Estimates, from a fitted model

Columns: ML-estimated band gap [electronvolts]; ML-estimated formation enthalpy [eV per atom]; ML-estimated volume modulus [GPa]; ML-estimated Debye θ [K]
RhSe5 is 1.0 -0.28 38.8 212
CeTeO is 1.1 -2.68 73 249
PdSO is 1.3 -0.54 45.8 253
monoclinic Cs$_{2.85}$Rb$_{0.15}$AlAs$_{2}$ (P2$_{1}$/c, No. 14) is 1.4 -0.67 16.0 126
Na$_{3}$Nb$_{0.05}$Ta$_{0.95}$S$_{4}$ is 3.0 -1.32 24.0 216
Rb$_{2}$Se$_{4}$Si is 2.3 -1.01 15.1 152
MnIF is 5.1 -1.81 29.1 188
Rb2Ag2GeS0.8Se3.2 is 2.1 -0.74 23.3 163
Cs2In0.22Sn0.78I5.91 is 1.2 -1.08 10.4 98.8
LuNbS4 is 1.8 -1.52 68 258
CaPt(ClO$_{3}$)$_{4}$ is 3.1 -0.48 22.4 239
Bi$_{2}$SCl$_{2}$O$_{11}$ is 4.4 -0.65 35.8 233
tetragonal Te$_{0.04}$Ti$_{0.96}$O$_{2}$ (I4$_{1}$/amd, No. 141) is 3.2 -3.18 181 590
GaSb$_{0.2}$As$_{0.8}$ is 1.0 -0.36 70 321
NaCo0.16Mn1.84O4 is 1.3 -2.00 100 440
PrSr0.9Ca0.1AsO is 1.7 -2.42 70 286